Rough figures, taken from calculations and perturbed at random.

The value we adopt for the approximate HSE Eb for neutral pair from neutral constituents (positive if bound) of C on Si's site next to O on C's site in 4H-SiC (P63mc) is 2.23 eV.
Note that the approximate HSE Eb for neutral pair from neutral constituents (positive if bound) for zirconium at the aluminum position adjacent to an aluminum monovacancy (Zr_Al–V_Al) in w-aluminum nitride (remark: v_Al can rearrange into a lower defect) is about 3.72 eV.
Checked the approximate HSE Eb for neutral pair from neutral constituents (positive if bound) for Mg on Hf's site next to Ta on Hf's site in HfZrO4 (Pc, an ordered alloy) (remark: the host may rearrange around Mg_Hf(0)) and got about 4.44 eV.
Next is chlorine at the sulfur position adjacent to a sulfur monovacancy (Cl_S–V_S) in molybdenite (molybdenum disulfide) (P6₃/mmc), where approximate HSE puts the Eb for neutral pair from neutral constituents (positive if bound) at 0.56 eV.
Q: What is the approximate HSE Eb for neutral pair from neutral constituents (positive if bound) for lanthanum at the calcium position adjacent to sodium at the calcium position (La_Ca–Na_Ca) in fluorite calcium fluoride? A: 8.1 eV.
The approximate HSE value of the Eb for neutral pair from neutral constituents (positive if bound) for boron at the silicon position adjacent to a sodium interstitial defect (B_Si–Naᵢ) in quartz (silica) (P3₂21) is about 7.1 eV.
